Predictions of a model fitted to DFT for real and hypothetical materials.

Zn2SiO4-IV, Co dopant on a Zn site; an ML model of the study of a defect (r2SCAN, against HSE06's band edges) (remark: further charges may be stable); defect's formation energy in mid-gap, under the growth that favours it 0.2 eV
orthorhombic RbOH·H2O in #36, Ba dopant on a Rb site, growth conditions most conducive to defect formation; ML-r2SCAN with HSE06 band edges (remark: further charges may be stable); formation energy with Fermi level in mid gap 0.4 eV
tetragonal Li2AgAlAs2 in #122, H at an interstitial site; an ML model of the study of a defect (r2SCAN+rVV10, against HSE06's band edges) (remark: further charges may be stable); defect's formation energy in mid-gap, under the growth that favours it 1.8 eV
SiC in R3m, P on Si's site, in the growth that favours it most; ML-r2SCAN with HSE06 band edges (remark: further charges may be stable); formation energy with Fermi level in mid gap -0.1 eV
hexagonal BeO in #186, C dopant on an O site, growth conditions most conducive to defect formation; ML-r2SCAN with HSE06 band edges (remark: further charges may be stable); formation energy with Fermi level in mid gap 4.7 eV
tetragonal BaLa2PbO5 in #140, K dopant on a Ba site, growth conditions most conducive to defect formation; ML-r2SCAN with HSE06 band edges (remark: further charges may be stable); formation energy with Fermi level in mid gap -0.6 eV
Li2BeSiS4 in I-4, N on S's site, in the growth that favours it most; ML-r2SCAN+rVV10 with HSE06 band edges (remark: further charges may be stable); formation energy with Fermi level in mid gap 1.9 eV
tetragonal CdIn2Se4 in #82, N dopant on a Se site, growth conditions most conducive to defect formation; ML-r2SCAN+rVV10 with HSE06 band edges (remark: further charges may be stable); formation energy with Fermi level in mid gap 3.3 eV
orthorhombic K2CuNbS4 in #70, Pm dopant on a Cu site, growth conditions most conducive to defect formation; ML-r2SCAN with HSE06 band edges (remark: further charges may be stable); formation energy with Fermi level in mid gap 3.5 eV
Be7HgPo4Te4 in C2, interstitial H; an ML model of the study of a defect (r2SCAN, against HSE06's band edges) (remark: further charges may be stable); defect's formation energy in mid-gap, under the growth that favours it 1.3 eV
Pb2(BO3)Br in P321, Se on Br's site, in the growth that favours it most; ML-r2SCAN with HSE06 band edges (remark: further charges may be stable); formation energy with Fermi level in mid gap 0.4 eV
triclinic Lu2S3 in #2, Na dopant on a Lu site, growth conditions most conducive to defect formation; ML-r2SCAN with HSE06 band edges (remark: further charges may be stable); formation energy with Fermi level in mid gap 0.4 eV
orthorhombic CaLaAl3B4O13 in #46, La on the Ca site, growth conditions most conducive to defect formation; ML-r2SCAN with HSE06 band edges (remark: further charges may be stable); formation energy with Fermi level in mid gap -0.4 eV
tetragonal SrMoO4 in #88, C dopant on an O site, growth conditions most conducive to defect formation; ML-r2SCAN with HSE06 band edges (remark: further charges may be stable); formation energy with Fermi level in mid gap 3.7 eV
AlSiAs in Cc, Al vacancy, in the growth that favours it most; ML-r2SCAN with HSE06 band edges (remark: further charges may be stable); formation energy with Fermi level in mid gap 2.8 eV
monoclinic MgMoO4 in #13, N dopant on an O site, growth conditions most conducive to defect formation; ML-r2SCAN with HSE06 band edges (remark: further charges may be stable); formation energy with Fermi level in mid gap 3.2 eV
tetragonal MgHgSn2As4 in #82, Na dopant on a Hg site, growth conditions most conducive to defect formation; ML-r2SCAN+rVV10 with HSE06 band edges (remark: further charges may be stable); formation energy with Fermi level in mid gap 1.1 eV
orthorhombic Sc2SiO5 in #58, H at an interstitial site; an ML model of the study of a defect (r2SCAN, against HSE06's band edges) (remark: further charges may be stable); defect's formation energy in mid-gap, under the growth that favours it 1.0 eV
ZnAs in Pbca, N on As's site, in the growth that favours it most; ML-r2SCAN with HSE06 band edges (remark: further charges may be stable); formation energy with Fermi level in mid gap 2.4 eV
monoclinic Tl2BeBr4 in #11, Be vacancy, growth conditions most conducive to defect formation; ML-r2SCAN+rVV10 with HSE06 band edges (remark: further charges may be stable); formation energy with Fermi level in mid gap 0.1 eV
rhombohedral ordered Ga0.25Al1.75O3 in #148, Si dopant on a Ga site; an ML model of the study of a defect (r2SCAN, against HSE06's band edges, with one trapped carrier's self-interaction removed) (remark: further charges may be stable); defect's formation energy in mid-gap, under the growth that favours it 0.7 eV
monoclinic Sr2AuP in #11, C dopant on a P site; an ML model of the study of a defect (r2SCAN+rVV10, against HSE06's band edges) (remark: further charges may be stable); defect's formation energy in mid-gap, under the growth that favours it 3.8 eV
Ba4W3S7 in Fm-3m, W vacancy, in the growth that favours it most; ML-r2SCAN with HSE06 band edges (remark: further charges may be stable); formation energy with Fermi level in mid gap 1.8 eV
rhombohedral ZnMnF6 in #148, Al dopant on a Zn site, growth conditions most conducive to defect formation; ML-r2SCAN with HSE06 band edges (remark: further charges may be stable); formation energy with Fermi level in mid gap -0.6 eV
monoclinic BiSb3Se6 in #11, Fe dopant on a Bi site; an ML model of the study of a defect (r2SCAN+rVV10, against HSE06's band edges) (remark: further charges may be stable); defect's formation energy in mid-gap, under the growth that favours it 0.7 eV
hexagonal PbC in #186, Rb dopant on a Pb site; an ML model of the study of a defect (r2SCAN, against HSE06's band edges) (remark: further charges may be stable); defect's formation energy in mid-gap, under the growth that favours it 3.0 eV
orthorhombic BaAl2O4 in #62, Ba on the Al site; an ML model of the study of a defect (r2SCAN, against HSE06's band edges, with one trapped carrier's self-interaction removed) (remark: further charges may be stable); defect's formation energy in mid-gap, under the growth that favours it 4.2 eV
orthorhombic CaAl2S4 in #70, Al vacancy, growth conditions most conducive to defect formation; ML-r2SCAN with HSE06 band edges (remark: further charges may be stable); formation energy with Fermi level in mid gap 1.8 eV
trigonal FrKNaSb in #164, Si dopant on a Sb site, growth conditions most conducive to defect formation; ML-r2SCAN with HSE06 band edges (remark: further charges may be stable); formation energy with Fermi level in mid gap 1.2 eV
monoclinic Sr2SnBiAs in #11, Tc dopant on an As site, growth conditions most conducive to defect formation; ML-r2SCAN+rVV10 with HSE06 band edges (remark: further charges may be stable); formation energy with Fermi level in mid gap 2.8 eV
rhombohedral Na3P4 in #167, Cr dopant on a Na site; an ML model of the study of a defect (r2SCAN, against HSE06's band edges, with one trapped carrier's self-interaction removed) (remark: further charges may be stable); defect's formation energy in mid-gap, under the growth that favours it 1.8 eV
tetragonal MgBeSn2As4 in #82, Na dopant on a Mg site, growth conditions most conducive to defect formation; ML-r2SCAN+rVV10 with HSE06 band edges (remark: further charges may be stable); formation energy with Fermi level in mid gap 1.2 eV